Estimates for ideal, clean interfaces

We ran ML-estimated r2SCAN+rVV10 on P63/mmc V2AlC(0001) on P63/mmc GaSe(0001) (remark: this method failed a lab check: work of separation) and found that its work per unit area to separate the interface into two free surfaces is 1.44 J m⁻².
We ran ML-estimated r2SCAN+rVV10 on Pm-3m HfIr3(111) on top of Fd-3m LaPt2(111) and found that its work per unit area to separate the interface into two free surfaces is 4.18 J m⁻².
We ran ML-estimated r2SCAN+rVV10 on Pm-3m Ni3Si(111) on P6222 TaGe2(0001) and found that its work per unit area to separate the interface into two free surfaces is 4.09 J m⁻².
When F-43m InP(110) on Fm-3m K2Te(110) is calculated with ML-estimated r2SCAN+rVV10, the work per unit area to separate the interface into two free surfaces is 0.57 J m⁻².